Machine-learning estimates, not calculations

Ge on Si's site next to Te on Si's site in 4H-SiC in P63mc was studied in ML-HSE06, where its binding energy (Fermi level at the valence band's top) equals -0.06 eV.

Within ML-estimated HSE06, N at an O site paired with a missing O atom in polar orthorhombic HfO2 (remark: shallow levels aren't counted) is found to have a +7/+5 thermodynamic level (from VBM) of 0.78 eV.